# Properties predicted by machine learning for materials that may not exist

Calculations on the (001) surface of Lu2O13Ti5 (P-1, No. 2) with ML-r²SCAN+D4 yield an ionization energy of 7.1 eV.

Calculations on Cr3Mn2O10 (P42/mnm, No. 136) with ML-r²SCAN+U yield a formation energy of -2.0 eV per atom.

Calculations on amorphous HfAlTaOxNy (Hf:Al:Ta = 52:26:22, O:N = 71:29) with ML-r²SCAN+rVV10 (remark: a learned potential made the glass) yield a Young's modulus of 157 GPa.

Calculations on the Zn0.75Mg0.25S0.5Se0.5–Al0.3125Ga0.6875As0.6875P0.3125 heterointerface (substrate: In0.25Ga0.75As(110)) with ML-HSE06 + spin-orbit coupling (remark: this method failed a lab check) yield a hole barrier from the first layer into the second of -1.2 eV.

With ML-r2SCAN, we obtain for Hf7N14TiZr8 (P4/nmm, No. 129) a bulk modulus of 260 GPa.

With ML-r²SCAN+rVV10, we obtain for Cs2Ni3Te4 (Fmmm, No. 69) (remark: without LO-TO splitting) a highest zone-center phonon of 246 cm⁻¹.

With ML-r²SCAN with hybrid band edges, we obtain for amorphous Hf0.8Sr0.2O1.54N0.17 on GaN (remark: a learned potential made the glass; this method failed a lab check) an electron barrier of 1.8 eV.

With ML-r2SCAN, we obtain for Pr3AlO6 (R-3) a static dielectric constant of 16.

Calculations on thenardite-type cadmium orthosilicate with ML-r2SCAN yield a static dielectric constant of 11.

With ML-r²SCAN+rVV10, we obtain for the (10-1) surface of Li6Ba2In (C2/m) a surface energy of 0.5 J/m².

With ML-r2SCAN, we obtain for Al3Au2La (C2/m, No. 12) an estimated band gap of 0.0 eV.

With ML-HSE06, we obtain for Am3Cr5Gd2O15 (Pmmm, No. 47) an estimated band gap of 0.7 eV.

Calculations on the (11-26) surface of C7Ta3TiW4 (R-3c, No. 167) with ML-r2SCAN yield a surface energy of 2.5 J/m².

With ML-r2SCAN, we obtain for K2Na2Sb2F10·3H2O (Cmcm, No. 63) a hole mass of 11 m_e.

Calculations on SiO2/HfO2 (amorphous, dipole layer: Th oxide, cation dose: 10.9×10¹⁴/cm²) with ML-r2SCAN (remark: a learned potential made the glass; this method failed a lab check; the HfO2 is largely crystalline) yield a threshold shift of -0.41 V.

With ML-r²SCAN+rVV10, we obtain for the cubic Ti2C(111)/ε-GaSe(0001) interface (remark: this method failed a lab check) a work of separation of 2.0 J/m².